{"formula": "amorphous Cu82Si18 oxide", "xc": "ML-r2SCAN+rVV10", "remark": "a learned potential made the glass", "Young modulus [GPa]": 71}
{"formula": "ZnSnSi₄O₁₀", "sg": "#130", "xc": "ML-r2SCAN+U", "bulk modulus K [GPa]": 78}